Estimates, from a fitted model

Columns: ML-estimated band gap [eV]; ML-estimated bulk modulus B [GPa]; ML-estimated highest phonon frequency [cm⁻¹]
Au2SCl4O14 (C2/c) 3.06 14 1278
YTlSe2 1.54 42 177
KScTe2O6 (Pnma) 4.09 38 784
K0.04Na0.96NbSe2O7 3.76 35 938
Sb0.12As1.88S3 2.36 15 403
Bi2Se2.71S0.29 0.43 42 202
TaS2F 1.57 37 556
CoBr2O6 3.73 24 926
ZnLi2Ge3O8 5.00 90 870
Ba0.95Zn0.05Ag2SnSe4 1.40 35 244
Zn0.8Mn0.2GeO2 2.77 75 703
Al4Ba6B14Se33 2.67 31 780
Sn3Gd6Ge2Se17 1.24 50 254
Zn3Mg3AsN3 1.49 110 548
BiCoSeS 0.40 61 332
Gd1.57Y0.43O3 5.49 140 604
Hg2BaTe3 1.10 29 157
MoTe1.8Se0.2 0.91 43 306
AgLaGeSe4 (P21/c) 1.91 40 275
Nb2Tl3.4Cs0.6S11 1.78 21 480
Li2Hg0.87Be0.13Cl4 4.17 24 446
TiRb2TeO6 3.08 90 800
Al3Ba6Ge13N15O10 3.66 100 935
SrMn2In8As8P2 0.71 53 291